ML-HSE06 with spin–orbit coupling gives In0.125Ga0.875P0.75Sb0.25/GaP0.5Sb0.5 on GaAs(001) (remark: this method failed a lab check) a hole barrier from the first layer into the second of -0.30 eV.
ML-HSE06 with spin–orbit coupling predicts that Al0.8125Ga0.1875P/In0.125Ga0.875As on AlAs0.375P0.625(001) (remark: this method failed a lab check) has a hole barrier from the first layer into the second of -1.09 eV.
ML-HSE06 with spin–orbit coupling predicts that the In$_{0.1875}$Ga$_{0.8125}$As$_{0.6875}$P$_{0.3125}$/Hg$_{0.375}$Mg$_{0.625}$S$_{0.5625}$Se$_{0.4375}$ heterojunction, (001) orientation, at the in-plane lattice constant of GaAs (remark: this method failed a lab check) has a hole barrier from the first layer into the second of 1.06 eV.
ML-HSE06 with spin–orbit coupling gives the GaSb/In$_{0.8125}$Ga$_{0.1875}$As$_{0.875}$Sb$_{0.125}$ heterojunction, (001) orientation, at the in-plane lattice constant of InP (remark: this method failed a lab check) a hole barrier from the first layer into the second of 0.57 eV.